Estimates for ideal, clean interfaces

P63/mmc Nd(0001) on Pm-3m LaPd3(111) by ML-r²SCAN+rVV10 => work of separation 2.45 J/m²
hexagonal Mg(0001) with a rock-salt InTe(111) overlayer by ML-r²SCAN+rVV10 => work of separation 0.93 J/m²
antifluorite Na2O(111) with an orthorhombic Ba2ZnAs2(010) overlayer by ML-r²SCAN+rVV10 => work of separation 0.45 J/m²
P63/mmc Hf(10-10) on R-3m RbSmS2(10-11) by ML-r²SCAN+rVV10 (remark: this method failed a lab check: work of separation) => work of separation 1.71 J/m²
perovskite GdScO3(001) with a cubic ScPt(110) overlayer by ML-r²SCAN+rVV10 (remark: this method failed a lab check: work of separation) => work of separation 2.34 J/m²
orthorhombic LaOS(110) with a trigonal Li2CeP2(0001) overlayer by ML-r²SCAN+rVV10 => work of separation 0.92 J/m²
6H SiC(0001)B with an orthorhombic RuP2(001) overlayer by ML-r²SCAN+rVV10 => work of separation 3.58 J/m²
P-3m1 Sb2Te(0001) on I4/mmm NbGa3(001) by ML-r²SCAN+rVV10 => work of separation 1.29 J/m²